Estimates for ideal, clean interfaces

cubic C(100)/AlN(10-10) junction | ML-estimated r2SCAN+rVV10 | interface separation energy: 3.08 J m⁻²
Pm-3m SrMg(100) on P63/mmc MnTe(10-10) | ML-estimated r2SCAN+rVV10 (remark: this method failed a lab check: work of separation) | interface separation energy: 1.4 J m⁻²
Cmcm Zr3AlN(021) on P63/mmc Tl(10-10) | ML-estimated r2SCAN+rVV10 | interface separation energy: 2.03 J m⁻²
V$_2$C(110)/PtGe$_2$(110) junction | ML-estimated r2SCAN+rVV10 | interface separation energy: 4.34 J m⁻²
Al(111) on top of Al-ended Ti$_2$AlC(0001) (211 MAX type) | ML-estimated r2SCAN+rVV10 (remark: this method has passed no lab check, and failed one on pairs that react) | work of interfacial separation per unit area: 2.07 J m⁻²
ZrSi$_2$(001)/BaSnO$_3$(100) junction | ML-estimated r2SCAN+rVV10 (remark: this method failed a lab check: work of separation) | interface separation energy: 1.89 J m⁻²
TaC(100)/WS$_2$(0001) junction | ML-estimated r2SCAN+rVV10 (remark: this method failed a lab check: work of separation) | interface separation energy: 0.61 J m⁻²
Pm-3m PrCd(110) on Pm-3m YZn(100) | ML-estimated r2SCAN+rVV10 | interface separation energy: 2.12 J m⁻²
Pt(111)/In$_6$WO$_{12}$(0001) junction | ML-estimated r2SCAN+rVV10 (remark: this method failed a lab check: work of separation) | interface separation energy: 1.25 J m⁻²
Sr$_3$V$_2$O$_8$(0001)/MgO$_2$H$_2$(0001) junction | ML-estimated r2SCAN+rVV10 | interface separation energy: 1.03 J m⁻²
TaRu(101)/Sc$_2$C(10-10) junction | ML-estimated r2SCAN+rVV10 | interface separation energy: 2.82 J m⁻²
Zr$_2$InN(0001)/NbO(100) junction | ML-estimated r2SCAN+rVV10 | interface separation energy: 4 J m⁻²